The numbers that follow are not calculations or measurements: all are machine-learned estimates of what the specified method would give. Some random noise has been added.

With the surrogate HSE06 functional, the pair binding strength (energy by which the neutral pair lies below its separate neutral constituents) for a pair of adjacent defects in Ge comprising substitutional Pt on the Ge site and one Cu atom in an interstitial position works out to 1.5 eV.
Here the pair dissociation energy (energy needed to split the neutral pair into isolated neutral defects) for the O interstitial paired with one Ag atom in place of a host Si atom at nearest-neighbour distance in silicon is given by surrogate HSE06 as 0.7 eV.
For H on the Ge sublattice with one Nb atom in an interstitial position as its nearest neighbour in SiGe, the defect binding energy (pair and separate parts all uncharged, positive means bound) at the surrogate HSE06 level of theory is 2.9 eV.
Here the pair binding energy (energy of the isolated neutral defects minus that of the neutral pair) for Te occupying one Si site paired with the Na interstitial at nearest-neighbour distance in silicon is given by surrogate HSE06 as 0.2 eV.
Q: What is the surrogate HSE06 stepwise interstitial binding energy for the complex formed when the Ti_i defect joins the InV cluster in germanium (remark: all defects neutral)? A: about 2.3 eV.
For SiGe, ordered as zinc blende (the real alloy is random) containing Re occupying one Si site and an extra Ag atom between lattice sites as nearest neighbours, we find the surrogate HSE06 binding energy (neutral pair relative to its separate neutral parts, positive if bound) to be about 1.8 eV.
The short answer is that the surrogate HSE06 binding energy (cost of moving the two defects far apart, all species neutral) for the nearest-neighbour pair of Ru at an interstitial site and the Cd_Si substitutional defect in SiGe, ordered as zinc blende (the real alloy is random) is 1.68 eV.
[surrogate HSE06] The pair binding energy (energy of the isolated neutral defects minus that of the neutral pair) for a defect pair in germanium with a substitutional Nb atom next to the Si_Ge substitutional defect is about -0.1 eV.
Within the surrogate HSE06 approximation, the defect binding energy (pair and separate parts all uncharged, positive means bound) for SiGe, ordered as zinc blende (the real alloy is random) with Be occupying one Si site sitting right next to an interstitial B atom takes the value 2.2 eV.
The surrogate HSE06 result for the pair binding energy of the nearest-neighbour pair of a single Zr interstitial and a substitutional B atom in Si (Fd-3m) (remark: all defects neutral) is 1.72 eV.
Our surrogate HSE06 estimate of the neutral complex binding energy for SiGe, ordered as zinc blende (the real alloy is random) with Cu at an interstitial site sitting right next to Nb at a site normally held by Si is 2.7 eV.
For a complex of one vacancy and four Zn on adjoining lattice sites in silicon with an extra Mn atom between lattice sites attached, we find the surrogate HSE06 trap binding energy (last interstitial only, all species neutral, positive if trapped) to be about 1.97 eV.
Note on the nearest-neighbour configuration of H at an interstitial site and a substitutional Pt atom in Ge: binding energy (neutral pair relative to its separate neutral parts, positive if bound) with surrogate HSE06 is 2.25 eV.
Density functional theory with surrogate HSE06 puts the overall cluster binding energy (all species neutral, positive when more stable than the fully separated parts) for the vacancy-dopant cluster SeP3V in Ge (Fd-3m) at about 6.8 eV.
For the binding energy for one Se atom in place of a host Ge atom next to Mn on the Ge sublattice in germanium (remark: all defects neutral), the surrogate HSE06 value is 2.1 eV.
